Estimated by a model fitted to DFT

We ran ML-predicted r2SCAN+rVV10 on fcc Pb(100) covered by TiSi₂(001) [Cmcm] and found that its work of separation is 1.24 J m-2.

When Pm-3m PrHg(110) on Fd-3m NdMg2(110) is calculated with ML-predicted r2SCAN+rVV10, the work of separation is 1.82 J m-2.

We ran ML-predicted r2SCAN+rVV10 on orthorhombic TlAgTe(101) covered by L12 CuAu₃(111) (remark: this method failed a lab check: work of separation) and found that its work of separation is 1.12 J m-2.

When orthorhombic BaPbO₃(121) covered by rhombohedral Al₂O₃(0001) is calculated with ML-predicted r2SCAN+rVV10, the work of separation is 1.54 J m-2.

We ran ML-predicted r2SCAN+rVV10 on tetragonal AgInSe₂(110) covered by rhombohedral CuInO₂(01-12) and found that its work of separation is 0.94 J m-2.

We ran ML-predicted r2SCAN+rVV10 on Im-3m V(100) on Fm-3m Fe3Si(100) and found that its work of separation is 5.01 J m-2.

When I4/mmm MoSi2(101) on Fm-3m ErAs(100) is calculated with ML-predicted r2SCAN+rVV10, the work of separation is 1.76 J m-2.

When Pm-3m Ca3SnO(110) on P3121 AlAsO4(01-12) is calculated with ML-predicted r2SCAN+rVV10, the work of separation is 2.41 J m-2.

We ran ML-predicted r2SCAN+rVV10 on cubic InP(100) covered by tetragonal TiAlN₂(001) [rock salt (100)] (remark: this method failed a lab check: work of separation) and found that its work of separation is 1.56 J m-2.

When Fm-3m LuS(100) on I-42d ZnSnP2(100) is calculated with ML-predicted r2SCAN+rVV10 (remark: this method failed a lab check: work of separation), the work of separation is 1.04 J m-2.

When I4/m Zr5Te4(100) on F-43m GaN(110) is calculated with ML-predicted r2SCAN+rVV10 (remark: this method failed a lab check: work of separation), the work of separation is 0.67 J m-2.

We ran ML-predicted r2SCAN+rVV10 on B-terminated ZrB₂(0001) with a Fe(110) overlayer (remark: this method has passed no lab check, and failed one on pairs that react) and found that its work of separation is 5.28 J m-2.

We ran ML-predicted r2SCAN+rVV10 on R-3m NiCl2(0001) on I4/mmm Bi2O2Se(101) and found that its work of separation is 0.29 J m-2.

We ran ML-predicted r2SCAN+rVV10 on trigonal BaMg₂Sb₂(0001) covered by tetragonal ZrSiS(001) (remark: this method failed a lab check: work of separation) and found that its work of separation is 0.45 J m-2.

When ThO₂(110) with a CuZn(110) overlayer is calculated with ML-predicted r2SCAN+rVV10 (remark: this method failed a lab check: a work of adhesion's change between two substrates), the work of separation is 1.02 J m-2.

We ran ML-predicted r2SCAN+rVV10 on Pm-3m TiTc(110) on P63/mmc Mo2GaC(10-10) and found that its work of separation is 3.9 J m-2.

We ran ML-predicted r2SCAN+rVV10 on cubic GaAs(110) covered by cubic RhSi(110) (remark: this method failed a lab check: work of separation) and found that its work of separation is 1.26 J m-2.

We ran ML-predicted r2SCAN+rVV10 on tetragonal LaOBr(001) covered by bcc Cs(110) (remark: this method failed a lab check: work of separation) and found that its work of separation is 0.37 J m-2.

We ran ML-predicted r2SCAN+rVV10 on monoclinic Sr₂B₂O₅(001) covered by CsCl-type ThTe(110) (remark: this method failed a lab check: work of separation) and found that its work of separation is 1.33 J m-2.

We ran ML-predicted r2SCAN+rVV10 on tetragonal CuBSe₂(103) covered by orthorhombic RuB₂(100) (remark: this method failed a lab check: work of separation) and found that its work of separation is 1.53 J m-2.

We ran ML-predicted r2SCAN+rVV10 on tetragonal WB(001) covered by hexagonal TiB₂(0001) and found that its work of separation is 5.89 J m-2.

When Sn-terminated SrSnO₃(010) with a Pd(111) overlayer is calculated with ML-predicted r2SCAN+rVV10 (remark: this method failed a lab check: a work of adhesion's change between two substrates), the work of separation is 1.8 J m-2.

We ran ML-predicted r2SCAN+rVV10 on Fm-3m TaC(100) on Fd-3m YNi2(100) and found that its work of separation is 2.93 J m-2.

When Ni₂B(101) with a Ta(110) overlayer is calculated with ML-predicted r2SCAN+rVV10 (remark: this method has passed no lab check, and failed one on pairs that react), the work of separation is 4.93 J m-2.

When bcc V(100) covered by cubic Ti₂C(100) is calculated with ML-predicted r2SCAN+rVV10, the work of separation is 4.94 J m-2.

When CaTiO₃(100) with a Sr(111) overlayer is calculated with ML-predicted r2SCAN+rVV10 (remark: this method failed a lab check: a work of adhesion's change between two substrates), the work of separation is 1.17 J m-2.

When cubic SrTiO₃(100) covered by cubic NaF(100) is calculated with ML-predicted r2SCAN+rVV10, the work of separation is 0.72 J m-2.

We ran ML-predicted r2SCAN+rVV10 on orthorhombic YBO₃(100) covered by fcc Co(111) (remark: this method failed a lab check: work of separation) and found that its work of separation is 1.23 J m-2.

When hexagonal LaSeF(0001) covered by rhombohedral Sb₂Te₃(0001) is calculated with ML-predicted r2SCAN+rVV10, the work of separation is 0.37 J m-2.

When antifluorite Li₂O(111) covered by L21 Co₂MnAl(100) is calculated with ML-predicted r2SCAN+rVV10 (remark: this method failed a lab check: work of separation), the work of separation is 0.96 J m-2.

When ilmenite-type CaSnO₃(01-12) covered by orthorhombic Nb₂C(011) is calculated with ML-predicted r2SCAN+rVV10 (remark: this method failed a lab check: work of separation), the work of separation is 2.11 J m-2.

When trigonal CaCd₂P₂(0001) covered by hexagonal Zr₃Al₃C₅(0001) is calculated with ML-predicted r2SCAN+rVV10 (remark: this method failed a lab check: work of separation), the work of separation is 1.35 J m-2.